Cr2TlLi3O8 (P-3m1) was studied in ML-r2SCAN+SOC, where its spin splitting Δ_CB equals 0.0 meV.